a crystalline Nb3HfC4 gate electrode on amorphous Al2O3, with 4.5 O/nm² at the interface was studied in ML-r²SCAN (remark: a learned potential made the glass; this method failed a lab check), where its Φm,eff equals 4.06 eV. Within ML-r²SCAN, an AgSn gate electrode on amorphous Al2O3 (remark: a learned potential made the glass; this method failed a lab check) is found to have a Φm,eff of 4.20 eV. a Pt3Si gate electrode on amorphous Al2O3, with 7 O/nm² at the interface was studied in ML-r²SCAN (remark: a learned potential made the glass; this method failed a lab check), where its Φm,eff equals 6.08 eV. Within ML-r²SCAN, a TcTi gate electrode on amorphous HfSiO4, with 2 O/nm² at the interface (remark: a learned potential made the glass; this method failed a lab check) is found to have a Φm,eff of 4.22 eV. a Ti3V gate electrode on amorphous HfSiO4 was studied in ML-r²SCAN (remark: a learned potential made the glass; this method failed a lab check), where its Φm,eff equals 3.98 eV. Within ML-r²SCAN, a largely disordered LuTi gate electrode on amorphous HfSiO4, with 4.5 O/nm² at the interface (remark: a learned potential made the glass; this method failed a lab check) is found to have a Φm,eff of 3.65 eV. crystalline Hf3V on amorphous ZrO2 was studied in ML-r²SCAN (remark: a learned potential made the glass; this method failed a lab check), where its Φm,eff equals 3.59 eV. a largely disordered AuRu gate electrode on amorphous ZrO2, with 4.5 O/nm² at the interface was studied in ML-r²SCAN (remark: a learned potential made the glass; this method failed a lab check), where its Φm,eff equals 5.54 eV. Within ML-r²SCAN, a crystalline Au3Ta gate electrode on amorphous Al2O3 (remark: a learned potential made the glass; this method failed a lab check) is found to have a Φm,eff of 4.64 eV. a Ca3Ru gate electrode on amorphous ZrO2 was studied in ML-r²SCAN (remark: a learned potential made the glass; this method failed a lab check), where its Φm,eff equals 3.55 eV. Within ML-r²SCAN, an Al3Sb gate electrode on amorphous HfSiO4 (remark: a learned potential made the glass; this method failed a lab check) is found to have a Φm,eff of 3.96 eV. Within ML-r²SCAN, a V3Ba gate electrode on amorphous Al2O3, with 4.5 O/nm² at the interface (remark: a learned potential made the glass; this method failed a lab check) is found to have a Φm,eff of 3.13 eV. a Fe3Bi gate electrode on amorphous Al2O3, with 4.5 O/nm² at the interface was studied in ML-r²SCAN (remark: a learned potential made the glass; this method failed a lab check), where its Φm,eff equals 4.95 eV. Within ML-r²SCAN, a Mo3Si gate electrode on amorphous Al2O3, with 7 O/nm² at the interface (remark: a learned potential made the glass; this method failed a lab check) is found to have a Φm,eff of 4.94 eV. HfPd on amorphous HfSiO4 was studied in ML-r²SCAN (remark: a learned potential made the glass; this method failed a lab check), where its Φm,eff equals 4.04 eV. Within ML-r²SCAN, an OsZr gate electrode on amorphous HfO2, with 2 O/nm² at the interface (remark: a learned potential made the glass; this method failed a lab check) is found to have a Φm,eff of 3.74 eV. Ta3Au on amorphous SiO2 was studied in ML-r²SCAN (remark: a learned potential made the glass; this method failed a lab check), where its Φm,eff equals 4.18 eV. Within ML-r²SCAN, crystalline V3ZrC4 on amorphous Al2O3 with 4.5 O/nm² between them (remark: a learned potential made the glass; this method failed a lab check) is found to have a Φm,eff of 3.97 eV. Within ML-r²SCAN, Mn3Ta on amorphous HfO2 (remark: a learned potential made the glass; this method failed a lab check) is found to have a Φm,eff of 3.89 eV. a crystalline NbAlC2 gate electrode on amorphous HfSiO4 was studied in ML-r²SCAN (remark: a learned potential made the glass; this method failed a lab check), where its Φm,eff equals 3.91 eV. AlTc on amorphous HfO2 was studied in ML-r²SCAN (remark: a learned potential made the glass; this method failed a lab check), where its Φm,eff equals 3.76 eV. crystalline Zr3YN4 on amorphous HfO2 with 2 O/nm² between them was studied in ML-r²SCAN (remark: a learned potential made the glass; this method failed a lab check), where its Φm,eff equals 3.74 eV. CdZr on amorphous SiO2 was studied in ML-r²SCAN (remark: a learned potential made the glass; this method failed a lab check), where its Φm,eff equals 3.72 eV. a MnPt gate electrode on amorphous Al2O3 was studied in ML-r²SCAN (remark: a learned potential made the glass; this method failed a lab check), where its Φm,eff equals 4.84 eV.